Crystal, Symmetry, Case, Method, Remark, Result
Ag2La3Si4Sn2(110) surface, Immm, -, ML-r²SCAN, -, work function φ 3.7 eV
AgRh, Cmmm, "Rh–Ag exchange defect, charge: 0", ML-r²SCAN, -, site-exchange energy for two neighboring atoms 0.2 eV
AlNaS3Zn, Cc, Na_{Zn}, ML-r2SCAN with HSE06 band edges, further charges may be stable, (+1/0) thermodynamic transition level above the valence band edge 0.6 eV
Bi5FrS8(001) surface, C2/m, from the bulk band edges, ML-HSE06, -, ionization potential 5.0 eV
HgNiP, Pnma, -, "ML-r2SCAN, quasi-harmonic to first order", -, r2SCAN-calculated average linear thermal expansivity at T = 300 K 17 ppm/°C
I-42d CuAlS2 (110)/P3221 SiO2 (10-10) stack, -, -, ML-r2SCAN+rVV10 with HSE06 band edges, -, barrier height for holes going from CuAlS2 to SiO2 3.2 eV
Cu3ZnTe4, P3m1, (11-20) surface, an ML model of the study of adsorption in HSE06+D4 (starting from r2SCAN's structures), -, adsorption energy ΔE_H calculated with HSE06+D4 0.0 eV
Co3Er10Sc9Si14, R-3m, -, ML-r²SCAN, -, modulus of rigidity 60 GPa
crystalline ZrWN2 on amorphous Al2O3, -, -, ML-r²SCAN, a learned potential made the glass; this method failed a lab check, "effective gate work function φm,eff 4.5 eV"
Ag2GeS4Sn, Pmn21, Zn_{Sn}, ML-HSE06, further charges may be stable, (0/−1) thermodynamic transition level above the valence band edge 1.8 eV
Pt (111) on Al-terminated Ti2AlC (0001), -, -, ML-r2SCAN+rVV10, this method failed a lab check, work of separation 4.9 J m⁻²
Hf8Zr12O37S, P1, -, ML-r²SCAN, -, formation energy -3.6 eV atom⁻¹